Machine-learning estimates, not calculations

compound	functional	remark	ideal work of separation [J m⁻²]
Pm-3m YB6(110) on I-42d CuGaSe2(101)	ML-predicted r²SCAN+rVV10	this method failed a lab check: work of separation	1.51
V₃Sb (111) on top of WTe₂ (001)	ML-predicted r²SCAN+rVV10	-	1.85
YI₃ (0001) on top of BiOCl (001)	ML-predicted r²SCAN+rVV10	-	0.2
Xe (100) on top of TbVO₄ (110)	ML-predicted r²SCAN+rVV10	-	0.17
WP₂ (010) on top of Pt (111)	ML-predicted r²SCAN+rVV10	-	3.15
Pm-3m FeNi3(111) on P213 CoSi(110)	ML-predicted r²SCAN+rVV10	-	3.76
MoP (10-11) on top of MgBr₂ (0001)	ML-predicted r²SCAN+rVV10	this method failed a lab check: work of separation	0.4
VRh₃ (111) on top of BeO (0001)B	ML-predicted r²SCAN+rVV10	this method failed a lab check: work of separation	1.77
Im-3m Ta(100) on Fm-3m ScS(100)	ML-predicted r²SCAN+rVV10	-	2.09
HoHg (111) on top of hexagonal MoTe₂ (0001)	ML-predicted r²SCAN+rVV10	this method failed a lab check: work of separation	1.26
NbIr (110) on top of Al (100)	ML-predicted r²SCAN+rVV10	-	5.06
F-43m ZnS(100) on Cmc21 SrBi2Ta2O9(100)	ML-predicted r²SCAN+rVV10	-	1.54
In (001) on top of HfIr₃ (100)	ML-predicted r²SCAN+rVV10	-	3.6
V (100) on top of BiInO₃ (110)	ML-predicted r²SCAN+rVV10	this method failed a lab check: work of separation	3.04
P21/m Ta2Se3(10-1) on I-42d CuGaSe2(101)	ML-predicted r²SCAN+rVV10	this method failed a lab check: work of separation	0.34
P42/mnm RuO2(100) on P4/mmm CuAu(001)	ML-predicted r²SCAN+rVV10	-	2.27
Fm-3m YB12(110) on Im-3m Cr(100)	ML-predicted r²SCAN+rVV10	-	5.27
MoB (001) on top of HoN (100)	ML-predicted r²SCAN+rVV10	this method failed a lab check: work of separation	2.03
La (111)/SrO (110) stack	ML-predicted r²SCAN+rVV10	this method failed a lab check: a work of adhesion's change between two substrates	1.63
LiI (110) on top of Ba₃MgNb₂O₉ (11-20)	ML-predicted r²SCAN+rVV10	-	0.99
Cs (100) on top of Th (100)	ML-predicted r²SCAN+rVV10	-	0.44
I4/mcm CoSn2(110) on Fm-3m Cu(111)	ML-predicted r²SCAN+rVV10	-	2.15
NiMnSb (111) on top of Y₃Ge₅ (010)	ML-predicted r²SCAN+rVV10	-	2.19
HoHg (110) on top of SrMg₂As₂ (0001)	ML-predicted r²SCAN+rVV10	this method failed a lab check: work of separation	1.3
WSi₂ (110) on top of CdTe (111)B	ML-predicted r²SCAN+rVV10	this method failed a lab check: work of separation	1.46
ZnCr₂O₄ (111) on top of ZnGa₂O₄ (111)	ML-predicted r²SCAN+rVV10	-	2.12
TcP₃ (100) on top of LiCl (100)	ML-predicted r²SCAN+rVV10	-	0.23
VTc (111) on top of NiSi₂ (111)	ML-predicted r²SCAN+rVV10	-	4.33
TeO₃ (0001) on top of FeP₂ (010)	ML-predicted r²SCAN+rVV10	-	3.96
MgB₂ (0001) on top of Ta₂O₅ (100)	ML-predicted r²SCAN+rVV10	this method failed a lab check: work of separation	1.12
R-3c LaCuO3(11-20) on P6/mmm AlB2(0001)	ML-predicted r²SCAN+rVV10	-	5.49
RuO₂ (110) on top of BaPd (111)	ML-predicted r²SCAN+rVV10	-	2.39